Surrogate-model predictions

{"compound": "bixbyite Y2O3", "system": "defect pair of Si on the Y site and Zn on the Y site", "method": "ML-HSE06 hybrid DFT", "remark": "shallow levels aren't counted", "(0/-2) transition level below the conduction band [eV]": 0.82}
{"compound": "zinc-blende GaP", "space_group": "F-43m", "system": "Na on Ga's site next to W on Ga's site", "method": "ML-predicted HSE06 hybrid DFT", "remark": "shallow levels aren't counted", "(0/-1) acceptor level below the conduction band [eV]": 1.03}
{"compound": "diamond cubic Si", "space_group": "Fd-3m", "system": "defect pair of an interstitial Be atom and an interstitial Cr atom", "method": "ML-estimated HSE06 hybrid DFT", "remark": "shallow levels aren't counted", "(+2/+1) double donor level below the conduction band [eV]": 1.13}
{"compound": "beta-Si3N4", "space_group": "P63/m", "system": "Hf on Si's site next to interstitial Cr", "method": "ML-HSE06 hybrid DFT", "remark": "shallow levels aren't counted", "(-1/-2) double acceptor level below the conduction band [eV]": 0.84}
{"compound": "hafnon (HfSiO4)", "system": "defect pair of Ti on the Hf site and Zn on the Hf site", "method": "ML-predicted HSE06 hybrid DFT", "remark": "shallow levels aren't counted", "(-1/-2) double acceptor level below the conduction band [eV]": 6}
{"compound": "monoclinic HfO2", "space_group": "P21/c", "system": "defect pair of an interstitial Cu atom and interstitial O", "method": "ML-estimated HSE06 hybrid DFT", "remark": "shallow levels aren't counted", "(+3/+2) triple donor level below the conduction band [eV]": 5.05}
{"compound": "monoclinic Ga2O3", "system": "defect pair of C on the O site and Ta on the Ga site", "method": "ML-predicted HSE06 hybrid DFT", "remark": "shallow levels aren't counted", "(+2/0) transition level below the conduction band [eV]": 1.53}
{"compound": "low quartz (SiO2)", "system": "defect pair of N on the O site and Se on the O site", "method": "estimated HSE06 hybrid DFT", "remark": "shallow levels aren't counted", "(+3/+2) triple donor level below the conduction band [eV]": 7.67}